Properties predicted by machine learning for real and hypothetical materials:

We ran ML-r²SCAN+rVV10 on P-42m AgIn5Se8(001) on P63/mmc Ti2AlC(0001) (remark: this method failed a lab check) and found that its work of separation per unit area is 3.39 J/m^2.
We ran ML-r²SCAN+rVV10 on P63mc MgTe(10-10) on F-43m AlSb(110), fit 2 (remark: this method failed a lab check) and found that its work of separation per unit area is 0.48 J/m^2.
When zinc-blende ZnTe(110)/cubic Ge(110) is calculated with ML-r²SCAN+rVV10 (remark: this method failed a lab check), the work of separation per unit area is 1.29 J/m^2.
When orthorhombic Y3TaO7(100)/orthorhombic SrN6(011), lattice match 3 is calculated with ML-r²SCAN+rVV10 (remark: this method failed a lab check), the work of separation per unit area is 0.94 J/m^2.
When Fm-3m MgS(100) on F-43m InP(110) is calculated with ML-r²SCAN+rVV10 (remark: this method failed a lab check), the work of separation per unit area is 0.37 J/m^2.
We ran ML-r²SCAN+rVV10 on cubic FeCo(110)/β-KBiS2(10-14) (remark: this method failed a lab check) and found that its work of separation per unit area is 1.54 J/m^2.
When fcc Pb(110)/rhombohedral AlF3(10-14) is calculated with ML-r²SCAN+rVV10 (remark: this method failed a lab check), the work of separation per unit area is 0.26 J/m^2.
When bcc K(110)/hexagonal NiAs(10-10) is calculated with ML-r²SCAN+rVV10 (remark: this method failed a lab check), the work of separation per unit area is 1.20 J/m^2.